Surrogate-model predictions (not calculations).

ML-r2SCAN+rVV10 run on AgMg(110)/KCl(001) interface (remark: this method failed a lab check) finished: W_sep = 0.28 J m-2
ML-r2SCAN+rVV10 run on Os(0001) on YAlO3(010) (orthorhombic perovskite structure) (remark: this method failed a lab check) finished: W_sep = 2.11 J m-2
ML-r2SCAN+rVV10 run on Ca(111)/NiGe(011) interface (remark: this method failed a lab check) finished: W_sep = 2.35 J m-2
ML-r2SCAN+rVV10 run on CoAl(110)/La2SiO5(100) interface (remark: this method failed a lab check) finished: W_sep = 1.06 J m-2